Neural-network predictions for materials that may not exist.

With ML-HSE06 + SOC, we obtain for GaP/Al0.0625Ga0.9375As0.25P0.75 on GaP0.375Sb0.625(001) (remark: this method failed a lab check) a hole barrier from the first layer into the second of -0.03 eV.
With ML-HSE06 + SOC, we obtain for Zn0.125Cd0.875S0.125Se0.875/In0.625Ga0.375As, strained to InP (110) (remark: this method failed a lab check) a hole barrier from the first layer into the second of -0.84 eV.
With ML-HSE06 + SOC, we obtain for GaN/Mg0.25Cd0.25Zn0.5O on GaN(10−10) (remark: this method failed a lab check) a hole barrier from the first layer into the second of 0.11 eV.
With ML-HSE06 + SOC, we obtain for Ge/Si0.65625Ge0.34375, strained to Si (001) (remark: this method failed a lab check) a hole barrier from the first layer into the second of 0.70 eV.
Calculations on In0.8125Ga0.1875As0.5625P0.4375/Al0.8125Ga0.1875As on InP(001) with ML-HSE06 + SOC (remark: this method failed a lab check) yield a hole barrier from the first layer into the second of 0.13 eV.
With ML-HSE06 + SOC, we obtain for In0.0625Ga0.9375N/GaN on GaN(0001) (remark: this method failed a lab check) a hole barrier from the first layer into the second of 0.08 eV.
With ML-HSE06 + SOC, we obtain for GaAs0.375Sb0.625/Al0.1875Ga0.8125Sb, strained to Zn0.625Cd0.375Se (001) (remark: this method failed a lab check) a hole barrier from the first layer into the second of -0.25 eV.
Calculations on Si0.875Sn0.125/Ge0.9375Sn0.0625 on Si(001) with ML-HSE06 + SOC (remark: this method failed a lab check) yield a hole barrier from the first layer into the second of -0.69 eV.
With ML-HSE06 + SOC, we obtain for GaP0.4375Sb0.5625/In0.75Ga0.25P, strained to GaAs (001) (remark: this method failed a lab check) a hole barrier from the first layer into the second of 0.88 eV.
With ML-HSE06 + SOC, we obtain for Si0.75Ge0.25/In0.25Ga0.75As0.5Sb0.5, strained to ZnSe (001) (remark: this method failed a lab check) a hole barrier from the first layer into the second of -0.64 eV.
With ML-HSE06 + SOC, we obtain for GaAs0.8125Sb0.1875/GaAs, strained to InP (001) (remark: this method failed a lab check) a hole barrier from the first layer into the second of 0.11 eV.
With ML-HSE06 + SOC, we obtain for In0.1875Ga0.8125N/Cd0.0625Zn0.9375O, strained to GaN (0001) (remark: this method failed a lab check) a hole barrier from the first layer into the second of 0.07 eV.